ML estimates for real and hypothetical materials

ML-DFT-HSE06 run on Au₂BiInMg₇Y₂ [#123] finished: estimated bandgap = 0.0 eV
ML-DFT-HSE06 run on GeHf₂Pt₂Sn [#65] finished: estimated bandgap = 0.8 eV
ML-DFT-HSE06 run on BaCdO₄Si [#40] finished: estimated bandgap = 4.4 eV
ML-DFT-HSE06 run on CsNi(CN)2Cl [I4/mmm] finished: estimated bandgap = 3.9 eV